Formula, Space group, Functional, Birefringence at long wavelengths
C12H12F4P2Pd, P-1, ML-r2SCAN+rVV10 shifted to the HSE06 gap, 0.21
TiCu2GeO6, I41/amd, ML-r2SCAN shifted to the HSE06 gap, 0.11
Ba3NdRu2O9, P63/m, ML-r2SCAN shifted to the HSE06 gap, 0.4
LiAuSeS, P63mc, ML-r2SCAN shifted to the HSE06 gap, 0.7
Y3Sc3Rh2S12, P4/mcc, ML-r2SCAN shifted to the HSE06 gap, 0.07
WMo3Se8, Pm, ML-r2SCAN+rVV10 shifted to the HSE06 gap, 0.7
Ag(PH3)CP, Pbcm, ML-r2SCAN+rVV10 shifted to the HSE06 gap, 0.17
Cs3TlMn2Cl8, P-3m1, ML-r2SCAN+U+rVV10 shifted to the HSE06 gap, 0.04
BaTiIrO6, P312, ML-r2SCAN shifted to the HSE06 gap, 0.3
Mg2MnTeO6, Pnma, ML-r2SCAN+U shifted to the HSE06 gap, 0.03
Cs3Ho2Br9, R-3c, ML-r2SCAN shifted to the HSE06 gap+SOC, 0.016
Na7Si3I3O8, I4/mmm, ML-r2SCAN shifted to the HSE06 gap, 0.021
BaBi2F8, C2/m, ML-r2SCAN+rVV10 shifted to the HSE06 gap, 0.026
YMnInBr6, P-31c, ML-r2SCAN+U+rVV10 shifted to the HSE06 gap, 0.020
La3VO6, Cmc21, ML-r2SCAN+U shifted to the HSE06 gap, 0.04
K3NaLi2Y6S12, P21, ML-r2SCAN shifted to the HSE06 gap, 0.05
Na2LiZnBP4, Cc, ML-r2SCAN+rVV10 shifted to the HSE06 gap, 0.4
Pb(SCN)2, C2/c, ML-r2SCAN+rVV10 shifted to the HSE06 gap, 0.6
NaBeCl3, C2/m, ML-r2SCAN+rVV10 shifted to the HSE06 gap, 0.018
Na3Y2MgUSeS6, C2/m, ML-r2SCAN+rVV10 shifted to the HSE06 gap, 0.3
K2Na2SiSe4, P-1, ML-r2SCAN+rVV10 shifted to the HSE06 gap, 0.04
AgNb2O4(SbO4), P21/c, ML-r2SCAN shifted to the HSE06 gap, 0.10
FrZnBr3, I4/mmm, ML-r2SCAN+rVV10 shifted to the HSE06 gap, 0.022
Al23Cu3Cl8O31, R-3m, ML-r2SCAN+U shifted to the HSE06 gap, 0.014